formula  functional  remark  result
junction between ZnMgSe (81.25% Zn) and AlAs on a (001) GaAs substrate  ML-HSE06 with spin–orbit coupling  this method failed a lab check  conduction band discontinuity ΔEc (positive if higher in AlAs) 0.13 eV
junction between CdTe and AlGaSb (18.75% Al) on a (001) ZnTe substrate  ML-HSE06 with spin–orbit coupling  this method failed a lab check  conduction band discontinuity ΔEc (positive if higher in Al0.1875Ga0.8125Sb) 0.12 eV
junction between Zn0.6875Cd0.3125S0.8125Se0.1875 and Zn0.8125Cd0.1875S0.0625Se0.9375 on a (001) In0.75Al0.25As substrate  ML-HSE06 with spin–orbit coupling  this method failed a lab check  conduction band discontinuity ΔEc (positive if higher in Zn0.8125Cd0.1875S0.0625Se0.9375) 0.01 eV
junction between AlGaSb (18.75% Al) and Hg0.4375Cd0.5625S0.5625Se0.4375 on a (001) GaSb substrate  ML-HSE06 with spin–orbit coupling  this method failed a lab check  conduction band discontinuity ΔEc (positive if higher in Hg0.4375Cd0.5625S0.5625Se0.4375) -1.09 eV